The strontium self-interstitial in Ba3Sr3Nd8O18 (space group #61) (under the most favorable growth conditions for the defect) was studied in ML-r2SCAN with HSE06 band edges (remark: further charges may be stable), where its formation energy with Fermi level in mid gap equals 0.42 eV.

Within ML-r2SCAN+rVV10, Cmcm ZrSi2(021) on I4/mmm MoSi2(001) (remark: this method failed a lab check) is found to have a work of separation of 2.65 J/m².

Within ML-r²SCAN, PtCu2Ga2 (space group #12) is found to have a plasma frequency of 6.65 eV.

NbAl2C3 (space group #160) was studied in ML-r²SCAN, where its resistivity at 300 K equals 33.5 μΩ cm.

Within ML-r²SCAN, the Th–Zr exchange defect in Sr4Th3ZrO12 (space group #2) (charge: 0) is found to have an energy to exchange two nearby atoms of 0.09 eV.

A neutral phosphorus vacancy in Zn2GeP4 (space group #62) (μ_P at the P-rich limit) was studied in ML-r²SCAN, where its defect formation energy equals 2.00 eV.

Within ML-r2SCAN+U, Bi12MnO20 (space group #23) (T = 300 K) is found to have an isotopically pure lattice thermal conductivity of 0.93 W/(m K).

Within ML-optB86b-vdW, BiC2NH8I2Br (space group #1) is found to have an energy of formation of -0.30 eV per atom.